ML-r2SCAN+rVV10 gives Y4SiHg15BiSe5 in I-4m2 a G of 14.6 GPa.
ML-DFT-r2SCAN predicts that Zr3Sc4Sn4Rh6 in P4/mcc has a G of 55 GPa.
ML-DFT-r2SCAN gives LaBi3Ge3Se3S9 in R3c a G of 16.5 GPa.
ML-DFT-r2SCAN predicts that KTaNb2O8 in P2/c has a G of 35.2 GPa.